formula & symmetry & system & method & median mean free path Λ of thermal energy carriers [nm] \\
\hline
RbLuS$_{2}$ & R$\bar{3}$m, rhombohedral & evaluated at temperature T = 300 K & ML-r²SCAN+rVV10 & 26 \\
Rb$_{2}$Si$_{2}$S$_{5}$ & C2/c, monoclinic & evaluated at temperature T = 300 K & ML-r²SCAN+rVV10 & 14 \\
MgSO$_{3}$ & P2$_{1}$/c, monoclinic & evaluated at temperature T = 300 K & ML-r2SCAN & 25 \\
Ba$_{2}$Cu$_{2}$B$_{2}$TeO$_{10}$ & Pmn2$_{1}$, orthorhombic & evaluated at temperature T = 300 K & ML-r2SCAN & 16 \\
Gd$_{6}$Si$_{4}$ClO$_{16}$F & Cmc2$_{1}$, orthorhombic & evaluated at temperature T = 300 K & ML-r2SCAN & 23 \\
ScVHfO$_{6}$ & Pbcn, orthorhombic & evaluated at temperature T = 300 K & ML-r²SCAN+U & 10 \\
CuZnW2O8 & P-1 & at 300 K & ML-r²SCAN+U & 22 \\
LiMnO(SbO$_{4}$) & P$\bar{1}$, triclinic & evaluated at temperature T = 300 K & ML-r²SCAN+U & 46 \\
Ba$_{3}$In$_{2}$As$_{4}$ & C2/c, monoclinic & evaluated at temperature T = 300 K & ML-r²SCAN+rVV10 & 26 \\
ZnPdLuO4 & C2/c & at 300 K & ML-r2SCAN & 120 \\
KCr(CO$_{3}$)$_{2}$ & R$\bar{3}$, rhombohedral & evaluated at temperature T = 300 K & ML-r²SCAN+U & 16 \\
Cs$_{2}$Ge(ClO$_{3}$)$_{6}$ & R$\bar{3}$, rhombohedral & evaluated at temperature T = 300 K & ML-r2SCAN & 10 \\